A fitted model's guesses for materials that may not exist (not first-principles results).

ML-r2SCAN gives an amorphous SiO2/HfO2 stack with an oxide layer whose cations are 75% aluminum and 25% uranium (remark: a learned potential made the glass; this method failed a lab check; the HfO2 is largely crystalline) a Vth change of 0.090 V.
ML-r2SCAN predicts that an amorphous SiO2/HfO2 stack with an oxide layer whose cations are 50% terbium and 50% germanium (remark: a learned potential made the glass; this method failed a lab check; the HfO2 is largely crystalline) has a Vth change of -0.211 V.
ML-r2SCAN predicts that amorphous SiO2/HfO2 with an oxide layer of 75% Dy and 25% Eu (remark: a learned potential made the glass; this method failed a lab check; the HfO2 is largely crystalline) has a Vth change of -0.406 V.
ML-r2SCAN predicts that a-SiO2/ZrO_x/a-HfO2 (3.6×10¹⁴ Zr atoms/cm² in the interlayer) (remark: a learned potential made the glass; this method failed a lab check; the HfO2 is largely crystalline) has a Vth change of -0.091 V.
ML-r2SCAN gives an amorphous SiO2/HfO2 stack with an oxide layer whose cations are 75% cerium and 25% tantalum (remark: a learned potential made the glass; this method failed a lab check; the HfO2 is largely crystalline) a Vth change of -0.473 V.
ML-r2SCAN predicts that an amorphous SiO2/HfO2 stack with an oxide layer whose cations are 75% rubidium and 25% aluminum (remark: a learned potential made the glass; this method failed a lab check; the HfO2 is largely crystalline) has a Vth change of -1.631 V.
ML-r2SCAN gives amorphous SiO2/HfO2 with an oxide layer of 75% Mg and 25% P (remark: a learned potential made the glass; this method failed a lab check; the HfO2 is largely crystalline) a Vth change of -0.314 V.
ML-r2SCAN predicts that amorphous SiO2/HfO2 with an oxide layer of 75% V and 25% Ga (remark: a learned potential made the glass; this method failed a lab check; the HfO2 is largely crystalline) has a Vth change of -0.105 V.